Machine-learning estimates, not calculations

{"compound": "wurtzite AlN", "system": "Ge-on-Al substitution with interstitial K as its nearest neighbour", "method": "estimated HSE06", "complex binding energy for total charge +2 [eV]": -0.52}
{"compound": "alpha-Al2O3", "space_group": "R-3c", "system": "As_Al-Ni_Al complex", "method": "estimated HSE06", "remark": "shallow levels aren't counted", "transition level above valence band (0/-1) [eV]": 4.28}
{"compound": "wurtzite GaN", "space_group": "P63mc", "system": "Na at a site normally held by Ga and C occupying one N site side by side", "method": "ML-HSE06", "binding energy (positive if they attract) (C_N(+3) + Na_Ga(+1) → C_N–Na_Ga(+4)) [eV]": 4.97}
{"compound": "HfO2", "space_group": "Pca21", "system": "S interstitial [0], polar orthorhombic", "method": "estimated HSE06", "hopping barrier for long-range diffusion [eV]": 1.1}